Properties predicted by machine learning for known or invented materials (not calculations):

Ba2Ge in Pnma, orthorhombic by ML-r2SCAN => conduction-band effective mass 0.31 m₀
Si0.64Bi0.22Ta0.14Ox glass by ML-r2SCAN (remark: a learned potential made the glass) => εs 8.2
BiV3O8 in Cm by ML-HSE06 => high-frequency relative permittivity 5.64
TiPt4Zn2O in P4/mmm, tetragonal, (001) facet by ML-PBEsol => surface energy γ 1.14 J/m^2
Ni3Hf on amorphous SiO2 by ML-r2SCAN (remark: a learned potential made the glass) => W_sep (unrelaxed) 1.20 J/m^2
trinickel aluminide in Pm-3m, cubic by ML-r²SCAN, quasi-harmonic to first order => r²SCAN orientation-averaged coefficient of linear thermal expansion at 300 K 10.9 10⁻⁶/K
ordered K0.5Rb0.5Al0.5Ga0.5F4 in P4/mmm, tetragonal by ML-r2SCAN => formation enthalpy -3.37 eV/atom
β-AlGaO3/β-In0.5Al0.5GaO3 heterostructure, strained to β-Al1.5In0.5O3 (010) by an ML model of a dielectric-dependent hybrid + SOC (remark: this method failed a lab check) => valence band offset Ev(β-AlGaO3) − Ev(β-Al0.5In0.5GaO3) -0.24 eV
RbAs in P-62m, Se on As's site by ML-r²SCAN+rVV10 with HSE06 band edges (remark: further charges may be stable) => (0/−1) defect level above the top of the valence band 0.65 eV
Ta2Pd3Se8 in Pbam, orthorhombic, point defect W_Ta, in the growth regime where the defect forms most readily by ML-r²SCAN with HSE06 band edges (remark: further charges may be stable) => formation energy (EF = Eg/2) 0.39 eV
HfMo2Ni9 in Cm, monoclinic by ML-r2SCAN => formation enthalpy -0.14 eV/atom
YRuBO5 in C2/c by ML-r2SCAN => conduction-band effective mass 2.00 m₀